crystal & symmetry & functional & result \\
\hline
La$_4$AsTe$_2$Se & P2/m, monoclinic & ML-r²SCAN+rVV10 & spectral width of the hyperbolic regime 0.010 eV \\
MoB$_2$ & P6$_3$/mmc, hexagonal & ML-r2SCAN & vibrational Helmholtz energy A$_{vib}$ at 1000 K -115 meV atom⁻¹ \\
Mn$_7$Al$_4$CrRh$_4$ & P$\bar{3}$m1, trigonal & ML-r2SCAN & total solar absorptance of an opaque surface 45.9 % \\
NpCo$_2$WC & Cmmm, orthorhombic & ML-r2SCAN & ε$_2$^inter(1.5 eV) 33.3 \\
Sc$_3$NbTe$_2$ & I4$_1$/acd, tetragonal & ML-r2SCAN & DOS at the Fermi level (SOC included) 0.552 per eV per atom \\
InPdSnIr4 & Imma & ML-r2SCAN & bulk modulus B 227 GPa \\
NaBaCuF6 & P312 & ML-r2SCAN & ΔE$_f$ with SOC -2.85 eV/atom \\
Pd5SnSe2 & Pma2 & ML-r2SCAN & cohesive energy per atom 4.03 eV/atom \\